Neural-network predictions for real and hypothetical materials (not calculations).

| Compound | Space group | Case | Theory | Remark | Result |
|---|---|---|---|---|---|
| NiGe53 | F-43m | - | ML-r2SCANh | - | estimated band-gap energy 0.53 eV |
| Ni9Be2Ge4 | I-42m | neutral Be vacancy, Be-rich | ML-DFT (r2SCAN) | - | formation energy E_f 0.84 eV |
| junction between In0.5Al0.3125Ga0.1875As and InP, coherently strained to (001)-oriented AlAs0.5Sb0.5 | - | - | ML-HSE06 with spin–orbit coupling | this method failed a lab check | CBO (InP − In0.5Al0.3125Ga0.1875As) 0.01 eV |
| Rb3Cs3Se2F14 | P3m1 | evaluated at temperature T = 300 K | ML-DFT (r2SCAN) | - | isotope-pure lattice thermal conductivity (LTC) 0.51 W m⁻¹ K⁻¹ |
| Y5Sn3 on GaSb(110) | - | - | ML-DFT (r2SCAN) | - | interface energy per unit area -0.57 J/m^2 |
| Ga3In4Te9 | P-6m2 | gallium–tellurium anti-site defect pair, charge: 0 | ML-r2SCAN+rVV10 | - | ΔE for site exchange of a nearby atom pair 2.25 eV |
| As6H4BCl3N2P | C2/m | - | ML-r2SCAN+rVV10 | - | bulk elastic modulus 15.8 GPa |
| amorphous SiO2/HfO2 with an oxide layer of 75% Ce and 25% Ge | - | - | ML-DFT (r2SCAN) | a learned potential made the glass; this method failed a lab check; the HfO2 is largely crystalline | change in threshold voltage -0.467 V |